Estimates for ideal, clean interfaces

We ran ML-r2SCAN+rVV10 on tetragonal Ba2HfS4(001) on top of rhombohedral ScBO3(10-14) and found that its ideal work of separation (W_sep) is 0.8 J m⁻².
When P63/mmc V2GaC(0001) on Pm-3n Nb3Te(111) is calculated with ML-r2SCAN+rVV10, the ideal work of separation (W_sep) is 4.1 J m⁻².
When hexagonal Cd(0001) on top of corundum-type Mg4Nb2O9(0001) is calculated with ML-r2SCAN+rVV10 (remark: this method failed a lab check: work of separation), the ideal work of separation (W_sep) is 0.6 J m⁻².
When hexagonal Mo2GaC(0001) on top of α2-Ti3Al(10-10) is calculated with ML-r2SCAN+rVV10, the ideal work of separation (W_sep) is 4.9 J m⁻².
When Pm-3m Ba3SnO(110) on P-3m1 Ge2Sb2Te5(0001) is calculated with ML-r2SCAN+rVV10 (remark: this method failed a lab check: work of separation), the ideal work of separation (W_sep) is 0.8 J m⁻².
We ran ML-r2SCAN+rVV10 on Fm-3m Rh2P(111) on P3121 BiPO4(0001) (remark: this method failed a lab check: work of separation) and found that its ideal work of separation (W_sep) is 0.9 J m⁻².
We ran ML-r2SCAN+rVV10 on tetragonal KAlF4(001) on top of cubic BaS(100) and found that its ideal work of separation (W_sep) is 0.2 J m⁻².
We ran ML-r2SCAN+rVV10 on Pnnm CuSe2(010) on P63/mmc Os(10-11) and found that its ideal work of separation (W_sep) is 2.8 J m⁻².